Neural-network predictions for materials that may not exist.

We ran ML-r2SCAN with hybrid band edges on the 1L WSe2/amorphous Sr0.8Ta0.2O1.11N0.12 interface (remark: a learned potential made the glass; this method failed a lab check) and found that its electron barrier is 2.6 eV. We ran ML-r2SCAN with HSE06 band edges on antisite U on the Na sublattice (UNa) in Na4MgU3N8 (R-3m) (in the growth limit that most favours this defect) (remark: further charges may be stable) and found that its formation energy with Fermi level in mid gap is 1.2 eV. We ran ML-r2SCAN+rVV10 on the (11-23) surface of Au2Cu3Se3 (P6_3/mcm) and found that its surface energy is 0.4 J/m2. We ran ML-r2SCAN+rVV10 on glassy 76.6SiO2–14.3Al2O3–9.1MgO (mol%) (remark: a learned potential made the glass) and found that its Young's modulus is 79 GPa. When the amorphous ZrO2–largely disordered Al3La interface is calculated with ML-r2SCAN meta-GGA (remark: a learned potential made the glass; this method failed a lab check), the effective work function is 3.6 eV. When Zr5Mn2 (C2/c) is calculated with ML-GGA-PBEsol, the phonon-limited resistivity at 300 K is 239 μΩ cm. We ran ML-r2SCAN meta-GGA on glassy Al0.63Zr0.27Sr0.1O1.057N0.352 (remark: a learned potential made the glass) and found that its static dielectric constant is 14. We ran ML-r2SCAN meta-GGA on the amorphous ZrO2–crystalline Zr3Cd interface (remark: a learned potential made the glass; this method failed a lab check) and found that its effective work function is 3.6 eV. We ran ML-r2SCAN meta-GGA on the (110) surface of Sb2Mn3InO11 (Pn-3) and found that its surface energy is 1.2 J/m2. We ran ML-HSE06 hybrid DFT on a N vacancy (VN) in CaMg3TiN4 (Cm) (remark: further charges may be stable) and found that its transition level above valence band (+1/0) is 2.6 eV. When a S vacancy (VS) in Mg2GeS4 (Pnma) (in the growth limit that most favours this defect) is calculated with ML-r2SCAN with HSE06 band edges (remark: further charges may be stable), the formation energy with Fermi level in mid gap is 1.5 eV. When PdH2Cl8 (P-1) is calculated with ML-r2SCAN+rVV10, the formation energy is -0.5 eV/atom.